A fitted model's guesses (not simulated directly)

When AcAlF6 (actinium aluminum fluoride) (R-3m, no. 166) is calculated with ML-r2SCAN, the hole mass is 2.77 m_e.
When NaFeNb3Cl9 (sodium iron niobium chloride) (P-1, no. 2) is calculated with ML-r2SCAN, the hole mass is 7.2 m_e.
When K6In2GaSe9 (potassium indium gallium selenide) (P-1, no. 2) is calculated with ML-r2SCAN+rVV10, the hole mass is 6.4 m_e.
When Li4Mg3Zn9In4S20 (P1, no. 1) is calculated with ML-r2SCAN+rVV10, the hole mass is 1.37 m_e.
We ran ML-r2SCAN+rVV10 on RbErCr2Ga2Te8 (P2_1/c, no. 14) and found that its hole mass is 0.71 m_e.
We ran ML-r2SCAN on SrCaTi4Zn2O12 (C2/c, no. 15) and found that its hole mass is 2.52 m_e.
When NbAl2TlCo2Se9 (P-1) is calculated with ML-r2SCAN+rVV10, the hole mass is 1.93 m_e.
When MgZrMo3O12 (magnesium zirconium molybdenum oxide) (Pna2_1, no. 33) is calculated with ML-r2SCAN, the hole mass is 14.0 m_e.